Formula	Method	Remark	Static relative permittivity
melt-quenched amorphous Hf0.15S0.85	ML-DFT (r2SCAN)	a learned potential made the glass	8.1
amorphous Si80B11Ca9 oxynitride with 10% N	ML-DFT (r2SCAN)	a learned potential made the glass	4.98
melt-quenched amorphous Ta0.72Ba0.15Sr0.13O2.08	ML-DFT (r2SCAN)	a learned potential made the glass	16.5
amorphous Ge25S32Nb43	ML-DFT (r2SCAN)	a learned potential made the glass	19.0
amorphous Si28Pb58S14	ML-DFT (r2SCAN)	a learned potential made the glass	24.5
amorphous Al70La20Y10 oxide	ML-DFT (r2SCAN)	a learned potential made the glass	12.9
melt-quenched amorphous Si0.69Y0.17Na0.14O1.705	ML-DFT (r2SCAN)	a learned potential made the glass	6.51
melt-quenched amorphous Hf0.66Nb0.34O2.17	ML-DFT (r2SCAN)	a learned potential made the glass	20.3
melt-quenched amorphous Si0.42Y0.3Sr0.28O1.57	ML-DFT (r2SCAN)	a learned potential made the glass	10.9
melt-quenched amorphous W0.55Zn0.45O2.1	ML-DFT (r2SCAN)	a learned potential made the glass	11.1
amorphous Hf77Mg20Bi3 oxide	ML-DFT (r2SCAN)	a learned potential made the glass	18.6
melt-quenched amorphous Ge0.37As0.39Te0.24	ML-DFT (r2SCAN)	a learned potential made the glass	23.7